# Properties predicted by machine learning (not calculations)

[ML-r²SCAN] Cs3Bi(AsO4)2 (P-3m1): hole mass = 2.6 m_e
[ML-r²SCAN] Ce3Y4Th3N12 (P1), (001) surface: ionization energy = 3.3 eV
[ML-r²SCAN] Sc2SiO5 (C2/c): mean lattice thermal conductivity with one isotope of each element at 300 K by the Boltzmann equation in r2SCAN = 4 W/(m K)
[ML-r2SCAN+rVV10 with HSE06 band edges] BaF2(111)/KNbO3(010) stack, fit 3: valence offset (film less substrate) = -2.4 eV
[an ML model of a dielectric-dependent hybrid + SOC] SrZrxGe1−xO3 (x = 0.25)/BaxCa1−xHfO3 (x = 0.5) heterojunction, coherently strained to (001)-oriented SrTiO3 (remark: this method failed a lab check): electron barrier from the first layer into the second = 1.0 eV
[ML-r²SCAN] Ca5BaMg6 (Cmmm): formation energy = -0.1 eV/atom
[ML-r2SCAN with hybrid band edges] amorphous Hf0.9Ga0.1O1.95 on monolayer MoTe2 (remark: a learned potential made the glass; this method failed a lab check): electron barrier = 1.6 eV
[ML-r2SCAN+rVV10] Pnnm OsP2(010) on Fm-3m HfO2(111) (remark: this method failed a lab check): work of separation = 0.9 J/m²
[ML-r2SCAN+rVV10] Al3Sc(111)/Ni2B(101) interface (remark: this method failed a lab check): work of separation = 3.9 J/m²
[ML-r²SCAN] Tl3In5Se8 (P422) (remark: without LO-TO splitting): highest zone-center phonon frequency = 214 cm-1
[ML-r2SCAN with hybrid band edges] a-ZnO1.29Ga0.14/Si (remark: a learned potential made the glass; this method failed a lab check): electron barrier = -0.9 eV
[ML-r²SCAN] KSrI2F (P4/nmm): mean electron effective mass = 0.5 m_e
[ML-r²SCAN] stack with a mixed oxide of magnesium (50%) and promethium (50%) between amorphous SiO2 and amorphous HfO2 (remark: a learned potential made the glass; this method failed a lab check; the HfO2 is largely crystalline): threshold shift = -0.46 V
[ML-HSE06] CdP2 (P4_32_12), v_P (remark: further charges may be stable): transition level above valence band (0/-1) = 1.1 eV
[ML-r²SCAN] stack with a mixed oxide of actinium (50%) and titanium (50%) between amorphous SiO2 and amorphous HfO2 (remark: a learned potential made the glass; this method failed a lab check; the HfO2 is largely crystalline): threshold shift = -0.38 V
[ML-r2SCAN+rVV10, without spin-orbit coupling, over all directions] ZnMnGa4S8 (C2): mean electron effective mass = 0.5 m_e
[ML-r²SCAN] SrCu6Si4 (P-6m2): plasma frequency = 5.0 eV
[ML-r2SCAN+rVV10] PtS2 (R-3m), Pt and S on each other's sites, charge: 0: energy to exchange two nearby atoms = 3.5 eV
[ML-RPBE] ScAs2 (Pnnm), (110) surface: adsorption energy of CH3 by RPBE = 0.6 eV
[ML-HSE06] SrGaAgTe3 (I4mm): electronic permittivity = 8
[an ML model of a dielectric-dependent hybrid + SOC] β-AlxIn1−xGaO3 (x = 0.5)/β-Al0.5In0.25Ga1.25O3 heterojunction, coherently strained to (010)-oriented β-Ga2O3 (remark: this method failed a lab check): hole barrier from the first layer into the second = 0.1 eV
[ML-r2SCAN+rVV10] bilayer GeAs2 (remark: this method failed a lab check): work of separation = 0.32 J/m²
[ML-r²SCAN] Ru (P6_3/mmc), Co as a dilute alloying solute: heat of solution from its element = 0.6 eV
[ML-r2SCAN+rVV10 with HSE06 band edges] TiTe2–TiS3 monolayer interface (remark: this method failed a lab check): electron barrier = 0.4 eV